ML-r²SCAN+rVV10 predicts that I41/amd Sn(100) on Fm-3m SrF2(110) (remark: this method failed a lab check) has an ideal work of separation (W_sep) of 0.33 J/m2. ML-r2SCAN meta-GGA predicts that amorphous Si63In25B12 oxynitride with 13% N (remark: a learned potential made the glass) has a static dielectric constant of 6.98. ML-r2SCAN meta-GGA gives a neutral O vacancy in LuTlO2 (R-3m) (O-rich) an E_form of 5.24 eV. ML-r²SCAN+rVV10 with HSE06 band edges gives a Cmcm Hf3AlN (001) contact on F-43m BN (110) (remark: this method failed a lab check) an electron injection barrier of 2.96 eV. ML-r2SCAN meta-GGA gives Ca2MgO3 (C2/m, No. 12) an estimated band gap of 4.72 eV. ML-DD-RSH-CAM gives interstitial F in KPF6 (Fm-3m) (remark: further charges may be stable) an acceptor ionization energy (0/1-) of 6.42 eV. ML-r²SCAN+rVV10 with HSE06 band edges gives the Pt3Sn (111)–h-BN monolayer interface (remark: this method failed a lab check) an electron injection barrier of 3.64 eV. ML-r²SCAN+rVV10 gives the CuAu (101)/AlN (10−10) interface (remark: this method failed a lab check) a separation work of 1.92 J/m2. ML-r²SCAN+rVV10 gives SnF4·2H2O (Pbcn) an effective mass (holes) of 10.2 m_0. ML-r²SCAN+rVV10 predicts that ClF3Ge2 (P2_12_12_1, No. 19) has a B0 of 14.0 GPa. ML-r²SCAN+rVV10 predicts that Fm-3m Pt (111)/P6_3/mmc YCuO2 (10-10) (remark: this method failed a lab check) has an ideal work of separation (W_sep) of 1.50 J/m2. ML-HSE06 hybrid DFT gives Al5Ba6La2O24Ta3 (R-3m, No. 166) a heat of formation of -3.21 eV/atom. ML-r²SCAN+rVV10 with HSE06 band edges predicts that a substitutional vanadium impurity at the Ge site in GeSe2 (germanium diselenide) (I-42d, No. 122) (remark: further charges may be stable) has an acceptor ionization energy (0/1-) of 1.30 eV. ML-r2SCAN meta-GGA gives BiCa5Pd2 (I4/mcm, No. 140) a B0 of 38.1 GPa. ML-r²SCAN+rVV10 with HSE06 band edges gives the R-3 ZnPtF6 (01-12)/4H SiC (11-20) interface an Ev(ZnPtF6) - Ev(SiC) of -1.52 eV. ML-r2SCAN meta-GGA predicts that MgPd3Pt4 (Immm, No. 71) has an estimated band gap of 0.00 eV.